Compound, Space group, Theory, Result
Ag6NiRu2, C2/m, ML-DFT-r2SCAN, predicted band gap Eg 0.00 eV
Ni2Ge2Cl9F3, "P21/c, monoclinic", ML-r²SCAN+U, hole effective mass mp* 8.5 m_e